Estimates, from a fitted model

# ML-estimated elastic constant c11 [GPa]
Ni8Zr21C12Se7: 282
ClK0.9Rb0.1: 39.5
Zn0.74Fe0.18Mg0.08Al1.7B0.3O4: 288
Mn3Fe: 161
NbCrV: 306
Lu3LaO6: 256
CsKCl2: 37.9
Ni0.98Sn0.02: 256